# Properties predicted by machine learning (not first-principles results)

1. silver copper gallium oxide (AgCuGa₂O₄) (P-6m2): ML-r2SCAN static dielectric constant κ 10.1
2. Ag₂ZrTeO₆ (Fm-3m): ML-r2SCAN+D4 static dielectric constant κ 29.6